# Learned estimates of DFT results for real and hypothetical materials

When the Ga0.5Al0.5N/Zn0.6875Mg0.3125O interface (substrate: GaN(0001)) is calculated with ML-HSE06 with spin–orbit coupling (remark: this method failed a lab check), the hole barrier from the first layer into the second is -0.1 eV.

We ran ML-HSE06 with spin–orbit coupling on the MgTe/Mg0.4375Cd0.5625Te interface (substrate: CdTe(001)) (remark: this method failed a lab check) and found that its hole barrier from the first layer into the second is -0.4 eV.

We ran ML-HSE06 with spin–orbit coupling on In0.5Al0.1875Ga0.3125As/In0.1875Al0.6875Ga0.125Sb on InP(001) (remark: this method failed a lab check) and found that its hole barrier from the first layer into the second is -0.8 eV.

We ran ML-HSE06 with spin–orbit coupling on the Ge0.8125Si0.1875/Ge0.375Si0.625 interface (substrate: Ge(001)) (remark: this method failed a lab check) and found that its hole barrier from the first layer into the second is 0.2 eV.

When the Al0.5625In0.4375As/In0.3125Al0.6875As0.5625Sb0.4375 interface (substrate: In0.4375Ga0.5625As(001)) is calculated with ML-HSE06 with spin–orbit coupling (remark: this method failed a lab check), the hole barrier from the first layer into the second is -0.5 eV.

We ran ML-HSE06 with spin–orbit coupling on the In0.1875Ga0.8125As0.5625P0.4375/MgTe0.0625Se0.9375 interface (substrate: InP(001)) (remark: this method failed a lab check) and found that its hole barrier from the first layer into the second is 1.4 eV.

When the AlSb0.3125As0.6875/Al0.625In0.375As interface (substrate: AlAs(110)) is calculated with ML-HSE06 with spin–orbit coupling (remark: this method failed a lab check), the hole barrier from the first layer into the second is 0.2 eV.

We ran ML-HSE06 with spin–orbit coupling on the Ga0.6875In0.3125P/AlP0.6875As0.3125 interface (substrate: GaAs(110)) (remark: this method failed a lab check) and found that its hole barrier from the first layer into the second is 0.4 eV.

When the AlAs/Zn0.875Hg0.125Se interface (substrate: GaAs(001)) is calculated with ML-HSE06 with spin–orbit coupling (remark: this method failed a lab check), the hole barrier from the first layer into the second is 0.3 eV.

When the GaSb/In0.5Al0.5As0.875Sb0.125 interface (substrate: InP(001)) is calculated with ML-HSE06 with spin–orbit coupling (remark: this method failed a lab check), the hole barrier from the first layer into the second is 0.9 eV.

We ran ML-HSE06 with spin–orbit coupling on the Al0.3125Ga0.6875As0.875Sb0.125/Al0.75In0.25P interface (substrate: ZnS0.375Te0.625(110)) (remark: this method failed a lab check) and found that its hole barrier from the first layer into the second is 0.7 eV.

We ran ML-HSE06 with spin–orbit coupling on the Al0.75In0.25P/GaP0.5As0.5 interface (substrate: GaAs(001)) (remark: this method failed a lab check) and found that its hole barrier from the first layer into the second is -0.7 eV.

We ran ML-HSE06 with spin–orbit coupling on the Ga0.0625Al0.9375As/In0.125Al0.875As0.6875P0.3125 interface (substrate: GaAs(001)) (remark: this method failed a lab check) and found that its hole barrier from the first layer into the second is 0.1 eV.

When the InP0.9375As0.0625/In0.75Al0.25As0.25P0.75 interface (substrate: In0.5625Ga0.4375As(001)) is calculated with ML-HSE06 with spin–orbit coupling (remark: this method failed a lab check), the hole barrier from the first layer into the second is 0.0 eV.

We ran ML-HSE06 with spin–orbit coupling on the Cd0.5Zn0.5Se/AlSb0.375As0.625 interface (substrate: InP(001)) (remark: this method failed a lab check) and found that its hole barrier from the first layer into the second is -0.9 eV.

We ran ML-HSE06 with spin–orbit coupling on the Ge0.6875Si0.3125/Sn0.09375Si0.90625 interface (substrate: Si(001)) (remark: this method failed a lab check) and found that its hole barrier from the first layer into the second is 0.3 eV.

We ran ML-HSE06 with spin–orbit coupling on the InAs/Ga0.5In0.5P interface (substrate: InP(001)) (remark: this method failed a lab check) and found that its hole barrier from the first layer into the second is 0.4 eV.

When the ZnTe0.375Se0.625/AlSb0.6875As0.3125 interface (substrate: GaSb(001)) is calculated with ML-HSE06 with spin–orbit coupling (remark: this method failed a lab check), the hole barrier from the first layer into the second is -0.5 eV.

When the In0.3125Al0.4375Ga0.25As0.625Sb0.375/Ga0.6875In0.3125Sb interface (substrate: AlAs0.4375Sb0.5625(001)) is calculated with ML-HSE06 with spin–orbit coupling (remark: this method failed a lab check), the hole barrier from the first layer into the second is -0.8 eV.

We ran ML-HSE06 with spin–orbit coupling on the Si0.40625Ge0.53125Sn0.0625/Sn0.03125Si0.96875 interface (substrate: Si(001)) (remark: this method failed a lab check) and found that its hole barrier from the first layer into the second is 0.7 eV.

When the Cd0.4375Hg0.5625Te/Hg0.3125Mg0.6875Se0.1875Te0.8125 interface (substrate: CdTe(001)) is calculated with ML-HSE06 with spin–orbit coupling (remark: this method failed a lab check), the hole barrier from the first layer into the second is 0.5 eV.

When the ZnTe/MgSe interface (substrate: InP(001)) is calculated with ML-HSE06 with spin–orbit coupling (remark: this method failed a lab check), the hole barrier from the first layer into the second is 2.0 eV.

When the CdTe0.25S0.75/Hg0.4375Mg0.5625Se0.8125Te0.1875 interface (substrate: GaSb(110)) is calculated with ML-HSE06 with spin–orbit coupling (remark: this method failed a lab check), the hole barrier from the first layer into the second is 0.0 eV.

We ran ML-HSE06 with spin–orbit coupling on the In0.1875Ga0.8125As0.5P0.5/Al0.375Ga0.625As0.75P0.25 interface (substrate: GaAs(110)) (remark: this method failed a lab check) and found that its hole barrier from the first layer into the second is 0.1 eV.